Estimated by a model fitted to DFT

surrogate HSE06 hybrid DFT run on monoclinic hafnia, pair made of N at an interstitial site and a N-on-O substitution (N_i–N_O) (remark: shallow levels aren't counted) finished: transition level above valence band (0/-2) = 3.35 eV